Surrogate-model predictions

Calculations on the tungsten carbide (10-10)/zirconium (0001) interface with ML-r2SCAN+rVV10 yield a work of separation of 5.52 J/m².
Calculations on Pm-3m ThTe(110) on R-3m Bi2Te2Se(0001) with ML-r2SCAN+rVV10 (remark: this method failed a lab check: work of separation) yield a work of separation of 0.94 J/m².
With ML-r2SCAN+rVV10, we obtain for the bcc tungsten (110)/YGe3 (001) interface a work of separation of 3.46 J/m².
Calculations on P-3m1 ZrSe2(0001) on P63mc ZnO(0001)A with ML-r2SCAN+rVV10 yield a work of separation of 1 J/m².
Calculations on the molybdenum disilicide (001)/magnesium chloride (0001) interface with ML-r2SCAN+rVV10 (remark: this method failed a lab check: work of separation) yield a work of separation of 0.3 J/m².
Calculations on the silicon diselenide (010)/cubic strontium zirconate (100) interface with ML-r2SCAN+rVV10 yield a work of separation of 0.42 J/m².
Calculations on the copper (001)–Ti-terminated Mn5Si3-structured pentatitanium trisilicide (0001) interface with ML-r2SCAN+rVV10 (remark: this method has passed no lab check, and failed one on pairs that react) yield a work of separation of 3.61 J/m².
With ML-r2SCAN+rVV10, we obtain for the titanium nitride (100)/praseodymium oxychloride (001) interface (remark: this method failed a lab check: work of separation) a work of separation of 0.51 J/m².
With ML-r2SCAN+rVV10, we obtain for I4/mmm TiAl3(101) on P63mc Ru7B3(11-20) a work of separation of 4.86 J/m².
Calculations on the tellurium (10-10)/zinc gallate (100) interface with ML-r2SCAN+rVV10 yield a work of separation of 0.45 J/m².
With ML-r2SCAN+rVV10, we obtain for the MgAg (111)/HoHg (111) interface a work of separation of 2.12 J/m².
Calculations on C2/m TaAs2(10-1) on P-62m Pd2Si(0001) with ML-r2SCAN+rVV10 yield a work of separation of 1.8 J/m².
With ML-r2SCAN+rVV10, we obtain for the barium zinc oxysulfide (001)/indium monosulfide (010) interface a work of separation of 0.82 J/m².
With ML-r2SCAN+rVV10, we obtain for the strontium carbonate (101)/Zr3GeO8 (001) interface a work of separation of 0.9 J/m².
With ML-r2SCAN+rVV10, we obtain for the Ti6Ge5 (010)/Nb2B3 (010) interface a work of separation of 3.96 J/m².
Calculations on the Bi4O7 (010)/yttrium fluorosulfide (0001) interface with ML-r2SCAN+rVV10 yield a work of separation of 1.58 J/m².
With ML-r2SCAN+rVV10, we obtain for Fm-3m Au(110) on R-3m BaGeF6(10-10) (remark: this method failed a lab check: work of separation) a work of separation of 0.31 J/m².
Calculations on I4/mmm HfH2(101) on Ccce AuSn4(001) with ML-r2SCAN+rVV10 yield a work of separation of 1.45 J/m².
With ML-r2SCAN+rVV10, we obtain for the KLaO2 (0001)/thorium(IV) nitride (0001) interface a work of separation of 0.27 J/m².
Calculations on I4/mmm NbGa3(101) on P-6m2 ZrTe(11-20) with ML-r2SCAN+rVV10 yield a work of separation of 2.08 J/m².
Calculations on the lead (100)/LuIr2 (100) interface with ML-r2SCAN+rVV10 yield a work of separation of 2.22 J/m².
Calculations on the YPt2 (110)/zinc pyrovanadate (021) interface with ML-r2SCAN+rVV10 (remark: this method failed a lab check: work of separation) yield a work of separation of 2.11 J/m².
With ML-r2SCAN+rVV10, we obtain for the chromium dioxide (100)/platinum manganese (101) interface a work of separation of 2.32 J/m².
Calculations on the terbium monotelluride (100)/vanadium dihydride (111) interface with ML-r2SCAN+rVV10 yield a work of separation of 1.03 J/m².